Estimates only: a machine-learned model predicted what each named method would give, and no value below is a calculation or measurement. Some random noise has been added.

In the surrogate HSE06 description of the Mn_i defect and the Bi_Si substitutional defect on neighbouring sites in SiGe, the complex binding energy (sum of the two neutral formation energies minus that of the neutral pair) is about -0.14 eV.
In the case of one Al atom adsorbed on the sheet with the H_S substitutional defect as its nearest neighbour in monolayer MoS2, the pair stabilization energy (energy saved by combining two neutral defects into a neutral complex) from surrogate HSE06 is about 1.8 eV.
For a film of Ca(001) on B-ended aluminium diboride-type ZrB2(0001) with a sheet density of 7.7e14 P atoms per cm² at the interface (remark: this method has passed no lab check, and failed one on pairs that react), the film-substrate work of separation (including relaxation, with the impurity remaining on the surface where it is more stable) expected from surrogate r2SCAN+rVV10 is 1.4 J/m2.
For SiGe (F-43m) containing Y on the Ge sublattice and an extra Pd atom between lattice sites as nearest neighbours, the surrogate HSE06 association energy (energy released on pairing, with all species neutral) is about 2.31 eV.
Note that the surrogate HSE06 binding energy for cuprite Cu2O containing the As-on-O substitution and interstitial Pd as nearest neighbours (remark: all defects neutral) is about 2.42 eV.
We report the surrogate r2SCAN+rVV10 relaxed work of separation for an interface holding 1.2e15 B atoms per square centimetre between NiAl(110) and B-ended aluminium diboride-type ZrB2(0001) (remark: this method has passed no lab check, and failed one on pairs that react) as about 3.16 J/m2.
System: one Cr atom in place of a host Zr atom adjacent to Pd occupying one Zr site in HfZrO4 (remark: all defects neutral); functional: surrogate HSE06; defect-defect binding energy: 1.2 eV.
